ML-r2SCAN+rVV10 predicts that the (001) surface plane of Lu5ScN6 (C2/m, #12) has an ionization potential of 3.5 eV.

ML-r2SCAN gives the (311) surface plane of TaCoSn (F-43m, #216) an ionization potential of 4.2 eV.

ML-r2SCAN gives the (100) surface plane of La2InAlO6 (P21/c, #14) an ionization potential of 5.9 eV.

ML-r2SCAN+rVV10 predicts that the (100) surface plane of Rb2TeBr6 (rubidium hexabromotellurate) (Fm-3m, #225) has an ionization potential of 6.0 eV.